Estimates, from a fitted model

ML-estimated elastic constant C44 [GPa]
F2 is 1.66
NiTi4Yb4O15 is 91
Al0.8Co6.32W0.792Ru0.088 is 154
Mo0.53W0.47 is 135
LiO3Cl is 13.4
Ge0.93Sn0.07 is 55
Fe2.3Zn5.7 is 64
Tb2Nb12Ag3Sn15 is 68